Q: What does ML-r2SCAN+rVV10 give for amorphous Zn<sub>0.51</sub>Ge<sub>0.33</sub>Sn<sub>0.16</sub>O<sub>x</sub> (remark: a learned potential made the glass)?
A: The density is 5.37 g/cm³.

Task: estimate the ML-r2SCAN+rVV10 result for amorphous LaBO<sub>x</sub> (La:B = 56:44) (remark: a learned potential made the glass).
Answer: density 5.12 g/cm³

Task: estimate the ML-r2SCAN+rVV10 result for amorphous TiZrO<sub>x</sub> (Ti:Zr = 53:47) (remark: a learned potential made the glass).
Answer: density 4.73 g/cm³

Q: What does ML-DFT (r2SCAN) give for amorphous Cu–B–P–N (38 at.% Cu, 8 at.% B, 8 at.% P and 46 at.% N) (remark: a learned potential made the glass)?
A: The density is 4.88 g/cm³.

Q: What does ML-r2SCAN+rVV10 give for amorphous Ge–Sb–S (29 at.% Ge, 37 at.% Sb and 34 at.% S) (remark: a learned potential made the glass)?
A: The density is 4.68 g/cm³.

Q: What does ML-r2SCAN+rVV10 give for amorphous Si<sub>0.44</sub>La<sub>0.28</sub>Zn<sub>0.28</sub>O<sub>x</sub> (remark: a learned potential made the glass)?
A: The density is 4.47 g/cm³.

Q: What does ML-r2SCAN+rVV10 give for amorphous Nb<sub>0.47</sub>Ti<sub>0.37</sub>La<sub>0.16</sub>O<sub>x</sub> (remark: a learned potential made the glass)?
A: The density is 4.68 g/cm³.

Q: What does ML-r2SCAN+rVV10 give for amorphous Mg<sub>0.7</sub>Nb<sub>0.3</sub>O<sub>x</sub> (remark: a learned potential made the glass)?
A: The density is 3.95 g/cm³.